Estimates for ideal, clean interfaces

Ni3Sn4(001) deposited on BaO2(001)
functional: estimated r2SCAN+rVV10
remark: this method failed a lab check: work of separation
work of separation: 1 J/m2

GdTaO4(001) deposited on InPO4(011)
functional: estimated r2SCAN+rVV10
work of separation: 1.6 J/m2

Fm-3m VN(100) on Fm-3m SrO(100)
functional: estimated r2SCAN+rVV10
remark: this method failed a lab check: work of separation
work of separation: 0.8 J/m2

Pd(110) deposited on NiSi(001)
functional: estimated r2SCAN+rVV10
work of separation: 4.5 J/m2

Nb5Ge3(110) deposited on Mg(10-11)
functional: estimated r2SCAN+rVV10
work of separation: 2.2 J/m2

SiC(110) [F-43m] deposited on NiCl2(0001)
functional: estimated r2SCAN+rVV10
work of separation: 0.4 J/m2

Ru(0001) deposited on LuMg(110)
functional: estimated r2SCAN+rVV10
work of separation: 3.9 J/m2

Fm-3m Ag(100) on P6/mmm TaB2(10-11)
functional: estimated r2SCAN+rVV10
work of separation: 2.2 J/m2

P4/mmm CoPt(100) on Pm-3m K3AuO(110)
functional: estimated r2SCAN+rVV10
remark: this method failed a lab check: work of separation
work of separation: 1.6 J/m2

HfIr3(100) deposited on SiO2(001) [P41212]
functional: estimated r2SCAN+rVV10
remark: this method failed a lab check: work of separation
work of separation: 2.7 J/m2

YPtSb(110) deposited on Cu2HgGeS4(110)
functional: estimated r2SCAN+rVV10
work of separation: 1.5 J/m2

Fm-3m Cu(111) on Pm-3m ThRh3(100)
functional: estimated r2SCAN+rVV10
work of separation: 3.8 J/m2

PtIn2(111) deposited on YIr2(100)
functional: estimated r2SCAN+rVV10
work of separation: 2.5 J/m2

P3221 SiO2(01-11) on R3m GeTe(11-20)
functional: estimated r2SCAN+rVV10
work of separation: 0.4 J/m2

Cr3Si(100) deposited on YPt2(110)
functional: estimated r2SCAN+rVV10
work of separation: 3.7 J/m2

Y4C5(010) deposited on V(110)
functional: estimated r2SCAN+rVV10
work of separation: 4.2 J/m2

Cmcm Y3Ge4(001) on Pm-3m NdZn(100)
functional: estimated r2SCAN+rVV10
work of separation: 2 J/m2

polar orthorhombic hafnia-type ZrO2(110)–CuZn(110) interface
functional: estimated r2SCAN+rVV10
remark: this method failed a lab check: a work of adhesion's change between two substrates
work of separation: 1.3 J/m2

Ir(111) deposited on LaGa2(0001)
functional: estimated r2SCAN+rVV10
work of separation: 4 J/m2

IrO2(101) deposited on wurtzite CuI(10-10)
functional: estimated r2SCAN+rVV10
remark: this method failed a lab check: work of separation
work of separation: 0.7 J/m2

SnO2(101) deposited on CaCd2Sb2(10-11)
functional: estimated r2SCAN+rVV10
work of separation: 1.1 J/m2

V(110) deposited on TlAgTe(001)
functional: estimated r2SCAN+rVV10
remark: this method failed a lab check: work of separation
work of separation: 2 J/m2

P-3m1 Ge2As2Te5(0001) on I41/amd YVO4(100)
functional: estimated r2SCAN+rVV10
work of separation: 0.3 J/m2

Pt2Si(101) deposited on KLaO2(10-14)
functional: estimated r2SCAN+rVV10
remark: this method failed a lab check: work of separation
work of separation: 1 J/m2